* Zn3Ag2Pd5Pt15 (space group P-421m): ML-r²SCAN ΔH_f -0.20 eV/atom